{"compound": "LaAsS4", "space_group": "C2/c", "system": "As and La on each other's sites, charge: 0", "method": "ML-r2SCAN", "formation energy of a close antisite pair [eV]": 2.24}
{"compound": "P4/nmm WO3(001) on Pnnm PtO2(100), fit 2", "method": "ML-r2SCAN+rVV10 with HSE06 band edges", "valence band discontinuity ΔEv (positive if higher in WO3) [eV]": -0.93}
{"compound": "a-Ge20Si11Te52Se17", "method": "an ML model of a learned potential", "mass per unit volume [g/cm3]": 4.68}
{"compound": "Cmcm YGe3(001) on I4/mmm Sr3Ti2O7(001)", "method": "ML-r2SCAN+rVV10", "remark": "this method failed a lab check", "interface separation energy [J m-2]": 1.06}
{"compound": "a-As68Te32", "method": "ML-HSE06", "remark": "a learned potential made the glass", "predicted Eg excluding tail states [eV]": 1.43}
{"compound": "MgPtH2O4", "space_group": "P2/m, No. 10", "method": "ML-r2SCAN", "remark": "without LO-TO splitting", "highest Γ-point phonon frequency [1/cm]": 2883}
{"compound": "NaTaO3", "space_group": "R3c, No. 161", "system": "Na vacancy (v_Na) diffusion, ion charge: 1, path: the easiest", "method": "ML-r2SCAN on a learned potential's paths", "activation energy for migration [eV]": 1.61}
{"compound": "junction between InAs1−xSbx (x = 0.0625) and AlxGa1−xSb (x = 0.5625) grown on GaSb(001)", "method": "ML-HSE06 + spin-orbit coupling", "remark": "this method failed a lab check", "valence band discontinuity ΔEv (positive if higher in InAs0.9375Sb0.0625) [eV]": -0.29}
{"compound": "MnPd4Ir3", "space_group": "I4/mmm, No. 139", "method": "ML-r2SCAN", "bulk modulus B0 [GPa]": 229}
{"compound": "Ca12Mg5Ag4Ir3Pt", "space_group": "Pc, No. 7", "method": "ML-r2SCAN", "ΔEf [eV/atom]": -0.35}
{"compound": "Sr2Nb2O7", "space_group": "P1, No. 1", "method": "ML-HSE06", "predicted Eg [eV]": 4.05}
{"compound": "(112) Ni14GeAs surface", "space_group": "P4/mmm, No. 123", "method": "ML-r2SCAN", "workfunction [eV]": 4.83}